According to ML-r²SCAN, Y₂ZrCoGe₄ in P3̄m1 (remark: without LO-TO splitting) has a highest-frequency Γ mode without LO–TO splitting of 265 cm-1.
At the ML-r²SCAN level, Ca₆LaSc₉Ga₁₅Rh₄ in P4̄m2 shows a modulus of rigidity of 38.5 GPa.
At the ML-r²SCAN level, Sc₆Ti₂CN₄O₃ in Pmm2 shows a bulk modulus B0 of 212 GPa.
According to ML-DD-RSH-CAM, F_{O} in C₁₂H₁₂Br₂CdN₂O₂ in P1̄ (remark: further charges may be stable) has an E(+1/0) - E_VBM of 2.55 eV.
At the ML model of a dielectric-dependent hybrid with spin–orbit coupling level, the SrZr₀.₅Hf₀.₅O₃/SrHfO₃ heterojunction, strained to SrSnO₃ (001) (remark: this method failed a lab check) shows a valence band offset of SrZr₀.₅Hf₀.₅O₃ with respect to SrHfO₃ of 0.00 eV.
According to ML-r²SCAN, Be₃U₂N₆ in I4/mmm has a bulk modulus B0 of 199 GPa.
At the ML-r2SCAN+rVV10 with HSE06 band edges level, chalcopyrite AgAlTe₂ (101) on a cubic NaCl (100) substrate shows a valence band offset of AgAlTe₂ with respect to NaCl of 3.08 eV.
According to ML-r2SCAN+U, SrCaCuF₆ in C2/c has a formation energy per atom of -3.41 eV per atom.
According to ML-r2SCAN+U, Nd₃CoGa₂O₉ in P3̄m1 has an average electron effective mass of 1.18 m₀.
According to ML-r²SCAN, ordered CuTe₀.₅Se₀.₅ in R3m has a plasma energy of 5.02 eV.
At the ML-r²SCAN level, Y5V4Si6Ni5 in Cmmm shows a bulk modulus B0 of 120 GPa.
At the ML-r2SCAN with HSE06 band edges level, a WB₂ contact on β-Ga₂O₃ (100) (remark: this method failed a lab check) shows an n-SBH of 0.27 eV.